amorphous Hf60Si35Zr5 oxynitride with 35% N was studied in ML-r2SCAN with HSE06's shift (remark: a learned potential made the glass; this method failed a lab check), where its estimated E_g (Tauc) equals 3.87 eV. glassy Ge–Te–Se (20 at.% Ge, 12 at.% Te and 68 at.% Se) was studied in ML-r2SCAN with HSE06's shift (remark: a learned potential made the glass; this method failed a lab check), where its estimated E_g (Tauc) equals 1.46 eV.